NbAgK₂Se₄ (#70) by ML-DD-r²SCANH with spin-orbit coupling -> predicted band gap 3.12 eV